Q: What does ML-r²SCAN with hybrid band edges give for Ga0.6P0.4O1.9/SiGe (remark: a learned potential made the glass; this method failed a lab check)?
A: The conduction band step from SiGe to Ga0.6P0.4O1.9 is 1.6 eV.

Task: estimate the ML-r²SCAN with hybrid band edges result for amorphous Al0.7Hf0.3O1.2N0.3 on Si (remark: a learned potential made the glass; this method failed a lab check).
Answer: conduction band step from Si to Al0.7Hf0.3O1.2N0.3 1.3 eV

Q: What does ML-r²SCAN with hybrid band edges give for Si0.8Sc0.2O1.63N0.18/GaSb (remark: a learned potential made the glass; this method failed a lab check)?
A: The conduction band step from GaSb to Si0.8Sc0.2O1.63N0.18 is 3.4 eV.

Task: estimate the ML-r²SCAN with hybrid band edges result for Nb0.6Hf0.4O2.3/4H-SiC (remark: a learned potential made the glass; this method failed a lab check).
Answer: conduction band step from 4H-SiC to Nb0.6Hf0.4O2.3 0.0 eV